These calculated values have been blurred a little, so none is exact.

The barrier height ΦBp obtained with approximate r²SCAN+rVV10 with HSE06 band edges for monolayer BiOCl on Ti(10-11) (remark: the sheet didn't stay whole; this method failed a lab check: a barrier's change between two contacts, against spectra) is about 2.66 eV.
Here the segregation energy ΔE_seg vs. bulk for the In-for-Si substitution in layer 1 of a-Co0.50Si0.50/Si interface sample 1 (site 2, NN: 3 Co + 4 Si) is given by approximate HSE06 with spin–orbit coupling as -1.0 eV.
Applied to TiSe on AlGaN2(0001) (remark: this method failed its lab check), approximate r²SCAN with HSE06 band edges gives the barrier height ΦBp as 3.32 eV.
[approximate r²SCAN+rVV10 with HSE06 band edges] The hole barrier from Sm2O2Te into Ba3As14 for a Sm2O2Te(101)/Ba3As14(010) heterostructure (remark: 4f levels left out) is about 0.90 eV.
For Ge migration by the interstitial mechanism in Sc2O3 (Ia-3, bixbyite, charge +4), the three-dimensional migration energy at the approximate HSE06 level of theory is about 2.2 eV.
Note that the approximate r2SCAN upper limit on E_mig for 3D diffusion for Pd diffusing interstitially in Al2O3 (C2/m, θ-phase, +2 charge state) is about 2.59 eV.
In the approximate r2SCAN description of Zr replacing Al next to N replacing O (Zr_Al–N_O) in α-Al2O3, the lowest energy found relative to the nearest-neighbour configuration for defects 4.16 Å apart in charge state 0 is 0.52 eV.
